Properties predicted by machine learning for possibly hypothetical materials.

We ran ML-PBEsol+U on Ir2Ag3Li3Br14 (P1) and found that its maximum longitudinal piezoelectric stress coefficient is 0.21 C/m².
We ran ML-r2SCAN on Sn4O4S3 (Amm2) (at 300 K) and found that its frequency below which phonons contribute 50% of κL is 47.2 1/cm.
When Au2BaGeS4 (I222) is calculated with ML-r2SCAN + spin-orbit coupling, the conduction-band spin-splitting constant α is 0.1907 eV Å.
When CdInAgSiSe4 (I-4) is calculated with ML-DD-r2SCANH with spin-orbit coupling, the offset of the lowest direct gap above the band gap computed with DD-r²SCANH is 0.191 eV.
We ran ML-r2SCAN on BeNa2SnAs4 (Fmm2) and found that its shear-wave speed cs is 2.17 km s⁻¹.
We ran ML-r2SCAN on CuPbO2 (Pmna) (at 300 K) and found that its 100 × κC/(κP + κC) is 6.3.
When ZnIrCu2 (I-4m2) is calculated with ML-r2SCAN, the average interband ε₂ between 800 and 2500 nm is 33.4.
We ran ML-r2SCAN on Sr2NCl (R-3m) and found that its bandgap pressure coefficient αP is -27 meV/GPa.
We ran ML-r2SCAN+rVV10 shifted to the HSE06 gap on TaP4S10Cl5 (P-1) and found that its ideal solar cell efficiency for a 0.5 μm thick absorber with direct absorption only is 6.6 %.
We ran ML-r2SCAN on In3Mg2 (P-3m1) and found that its cohesive energy including spin-orbit coupling is 2.12 eV/atom.
When amorphous Y52Zr26Ti15Lu7 oxide is calculated with ML-r2SCAN+rVV10 (remark: a learned potential made the glass), the average bond length is 2.209 angstrom.
We ran ML-r2SCAN on Al2CrO6 (C2/c) (at 300 K) and found that its median group speed of heat-conducting phonon modes is 3.34 km s⁻¹.
When W2ReZn3V18 (C2/m) is calculated with ML-r2SCAN, the Poisson's ratio σ is 0.345.
When AlSn8Ta3 (R3m) is calculated with ML-r2SCAN, the √⟨v_F²⟩ is 4.04 ×10⁵ m/s.
When Zr6BTe2Se2 (P-1) is calculated with ML-r2SCAN+rVV10, the average acoustic velocity is 3.23 km s⁻¹.
When Ag2Pd3Ba (P6/mmm) is calculated with ML-r2SCAN, the K is 93 GPa.
We ran ML-r2SCAN shifted to the HSE06 gap on Zn2LiRbO3 (P42/mnm) and found that its predicted onset–gap separation (E_onset − E_gap) is 0.029 eV.
When Co3TeF5 (Pmn21) is calculated with ML-r2SCAN+U, the electron density-of-states effective mass is 12.6 m0.
When the point defect H_i in KRbS (Pnma) (in the growth that favours it most) is calculated with ML-r2SCAN+rVV10 with HSE06 band edges (remark: further charges may be stable), the defect formation energy ΔHD,q (q = 0, EF = EV) is 1.98 eV.
We ran ML-r2SCAN on Rh5Pd4Ga (P4/mmm) and found that its lowest plasma frequency ωp is 3.84 eV.
We ran ML-r2SCAN + spin-orbit coupling on Mg3B2N4 (P21/c) and found that its conduction-band spin-splitting constant α is 0.0000 eV Å.
When Cd2HgMgTe4 (I-42m) is calculated with ML-r2SCAN+rVV10, the ZPE is 20.9 meV/atom.
We ran ML-r2SCAN on BePd4La2Sb3 (P-4m2) and found that its visible light transmittance of a 10 nm film is 34.3 %.
We ran ML-PBEsol+U on Pb3Rh4Mg4Sr9O24 (R-3c) and found that its maximum polar LO phonon wavenumber is 688 1/cm.
We ran ML-r2SCAN on MoV2Ti3B12 (P6/mmm) and found that its real part of the relative permittivity at 633 nm is -5.5.
When apatite Ca5P3O12F is calculated with ML-r2SCAN shifted to the HSE06 gap, the direct absorption coefficient at 589 nm is 0.0 per μm.
When Y3Te4O12F (P63) is calculated with ML-r2SCAN shifted to the HSE06 gap, the ideal solar cell efficiency for a 0.5 μm thick absorber with direct absorption only is 0.0 %.
When CeTeBr (P4/nmm) (at 300 K) is calculated with ML-r2SCAN+rVV10, the median mean free path of heat-carrying phonons is 10.8 nm.
When CaCo3Ni4S12 (P312) is calculated with ML-r2SCAN+U, the ε″ (interband, 2 eV) is 15.4.
When BaAlSi5O2N7 (P21/c) (at 300 K) is calculated with ML-r2SCAN, the median group speed of heat-conducting phonon modes is 3.00 km s⁻¹.
We ran ML-r2SCAN on H4Al2In5 (P2/m) and found that its imaginary part of the dielectric function at 633 nm is 18.8.
We ran ML-r2SCAN on LaRh6GeSb3 (P-6m2) and found that its reflectance at 633 nm is 51.9 %.